# ML estimates

Q: What does ML-r²SCAN+rVV10 give for CsSbO2 [I4/mmm, No. 139]?
A: The hole mass is 1.46 mₑ.